Formula	Symmetry	Theory	Vibrational free energy at 1000 K [meV atom⁻¹]
Si3Ir4Ag4	Cmcm, no. 63	ML-DFT (r2SCAN)	-405
Sr2Ge	Pnma, no. 62	ML-DFT (r2SCAN)	-516